Q: What does ML-DFT-r2SCAN give for a-Si₀.₇₈Mg₀.₁₆Al₀.₀₆O₁.₈₁ (remark: a learned potential made the glass)?
A: The static dielectric constant ε0 is 4.8.

Q: What does ML-DFT-r2SCAN give for a-In₀.₄₉Ti₀.₃P₀.₂₁O₁.₈₆ (remark: a learned potential made the glass)?
A: The static dielectric constant ε0 is 15.

Q: What does ML-DFT-r2SCAN give for a-(Al₂O₃)₀.₃₆₁(SiO₂)₀.₃₆₇(ZrO₂)₀.₁₇₇(SrO)₀.₀₉₅ (remark: a learned potential made the glass)?
A: The static dielectric constant ε0 is 9.

Q: What does ML-DFT-r2SCAN give for a-Si₀.₉₈Zr₀.₀₂O₂ (remark: a learned potential made the glass)?
A: The static dielectric constant ε0 is 3.9.

Q: What does ML-DFT-r2SCAN give for a-Ge₇₀S₂₃Te₇ (remark: a learned potential made the glass)?
A: The static dielectric constant ε0 is 23.

Q: What does ML-DFT-r2SCAN give for a-Al₀.₇₈Si₀.₁₉Hf₀.₀₃O₁.₆₁ (remark: a learned potential made the glass)?
A: The static dielectric constant ε0 is 8.

Task: estimate the ML-DFT-r2SCAN result for amorphous Hf77Nb16Al7 oxide (remark: a learned potential made the glass).
Answer: static dielectric constant ε0 19

Q: What does ML-DFT-r2SCAN give for a-B₀.₇₁La₀.₂₉O₁.₅ (remark: a learned potential made the glass)?
A: The static dielectric constant ε0 is 10.

Q: What does ML-DFT-r2SCAN give for a-B₀.₅₅La₀.₃₆Si₀.₀₉OxNy (N/(N+O) = 0.2) (remark: a learned potential made the glass)?
A: The static dielectric constant ε0 is 13.

Q: What does ML-DFT-r2SCAN give for a-La₀.₈₉Sr₀.₁₁OxNy (N/(N+O) = 0.62) (remark: a learned potential made the glass)?
A: The static dielectric constant ε0 is 27.

Q: What does ML-DFT-r2SCAN give for amorphous Ge35Ga35Sn30 oxide (remark: a learned potential made the glass)?
A: The static dielectric constant ε0 is 11.

Task: estimate the ML-DFT-r2SCAN result for a-Hf₀.₃₈Si₀.₃₄Ta₀.₂₈O₂.₁₄ (remark: a learned potential made the glass).
Answer: static dielectric constant ε0 11

Task: estimate the ML-DFT-r2SCAN result for a-Hf₀.₅₂Zr₀.₁₉Ta₀.₁₉Al₀.₁O₂.₀₄₅ (remark: a learned potential made the glass).
Answer: static dielectric constant ε0 19

Task: estimate the ML-DFT-r2SCAN result for a-Al₀.₄₄La₀.₃₁P₀.₂₅O₁.₇₅ (remark: a learned potential made the glass).
Answer: static dielectric constant ε0 12

Q: What does ML-DFT-r2SCAN give for a-Ge₁₆S₃₈Sn₄₆ (remark: a learned potential made the glass)?
A: The static dielectric constant ε0 is 29.

Q: What does ML-DFT-r2SCAN give for amorphous Ta82La18 oxide (remark: a learned potential made the glass)?
A: The static dielectric constant ε0 is 20.